- NbV2Si8Mo (space group P-4): ML-r2SCAN interband ε2 at 3 eV 21